Zn3.77GaSn1.23O7 (room temperature) — ML-estimated fundamental band gap: 3.2 eV
orthorhombic TiGeN2 (#33) (room temperature) — ML-estimated fundamental band gap: 1.0 eV